Within ML-r2SCAN meta-GGA, a (110)-oriented surface of Ag2CdI4Zn [#121] is found to have an ionization potential (IP) of 5.80 eV. GeSiZr [#82] was studied in ML-DFT-LDA, where its formation energy per atom equals -0.64 eV atom⁻¹. Within ML-HSE06 with spin–orbit coupling, the In0.25Ga0.75As/In0.375Al0.625As0.5P0.5 interface on GaAs(001) (remark: this method failed a lab check) is found to have a valence-band offset (In0.25Ga0.75As minus In0.375Al0.625As0.5P0.5) of 0.60 eV. A (11-1)-oriented surface of Au9Ti [#12] was studied in ML-r2SCAN meta-GGA, where its WF equals 4.93 eV. Ag3Y [#59] was studied in ML-r2SCAN meta-GGA, where its bulk modulus B0 equals 85 GPa. Within ML-r2SCAN meta-GGA, the (101) surface of LuO(SO4)·H2O [P212121] (from the bulk band edges) is found to have an ionization potential (IP) of 7.94 eV. amorphous Sb50Ge18Te32 was studied in ML-r²SCAN+rVV10 (remark: a learned potential made the glass), where its Young's modulus (Y) equals 28.9 GPa. Within ML-r²SCAN+rVV10, Ti-terminated 312 MAX-structured Ti3SiC2(0001) with an AgMg(110) overlayer (remark: this method failed a lab check) is found to have a W_sep of 3.05 J/m². Within ML-r²SCAN with HSE06 band edges, a Fe_Cu center in Al2Cu3GaSe6 [#5] (remark: further charges may be stable) is found to have a transition level ε(+/0) measured from the VBM of 1.14 eV. a-Ca2Ga2O5/GaN was studied in ML-r²SCAN with hybrid band edges (remark: a learned potential made the glass; this method failed a lab check), where its conduction band discontinuity (Ca2Ga2O5 relative to GaN) equals 0.88 eV. hexagonal MoTe2(0001) contacted by hexagonal NbSi2(10-10) was studied in ML-r²SCAN+rVV10 with HSE06 band edges (remark: this method failed a lab check), where its electron Schottky barrier equals 0.32 eV. Within ML-r²SCAN+rVV10 with HSE06 band edges, P63/mmc WSe2(0001) on Fm-3m LiBr(100) is found to have a valence-band offset (WSe2 minus LiBr) of 2.03 eV. Within ML-r²SCAN with HSE06's shift, (SnO2)0.526(ZnO)0.331(In2O3)0.143 glass (remark: a learned potential made the glass; this method failed a lab check) is found to have an estimated E_Tauc of 2.11 eV. amorphous Si58Lu42 oxynitride with 95% N was studied in ML-r²SCAN with HSE06's shift (remark: a learned potential made the glass; this method failed a lab check), where its estimated E_Tauc equals 3.77 eV. SnO2-terminated cubic perovskite-structured BaSnO3(001) with a CoAl(110) overlayer was studied in ML-r²SCAN+rVV10 (remark: this method failed a lab check), where its W_sep equals 2.07 J/m². A (211)-oriented surface of Mo3W [#223] was studied in ML-r²SCAN+rVV10, where its WF equals 4.36 eV. A (111)-oriented surface of CaVY2 [#225] was studied in ML-r2SCAN meta-GGA, where its WF equals 2.88 eV. Within ML-PBE0, calcium metasilicate [#2] is found to have an ε(0) of 7.8. Cr on a Si(110) substrate, with S segregation was studied in ML-r2SCAN meta-GGA, where its interfacial energy σ equals 0.75 J/m². a-ScTaO4/GaN was studied in ML-r²SCAN with hybrid band edges (remark: a learned potential made the glass; this method failed a lab check), where its conduction band discontinuity (ScTaO4 relative to GaN) equals 1.59 eV. a cubic Ta(110)/orthorhombic Cs2S(001) stack was studied in ML-r²SCAN+rVV10 (remark: this method failed a lab check), where its W_sep equals 0.90 J/m². Within ML-r²SCAN+U, BiLiO4 [#13] is found to have a formation energy per atom of -0.97 eV atom⁻¹. A Br_Se center in silicon diselenide [#72] was studied in ML-HSE06 hybrid DFT (remark: further charges may be stable), where its transition level ε(0/-) measured from the VBM equals 2.04 eV. Within ML-r²SCAN with HSE06's shift, amorphous As58La42 oxide (remark: a learned potential made the glass; this method failed a lab check) is found to have an estimated E_Tauc of 5.11 eV.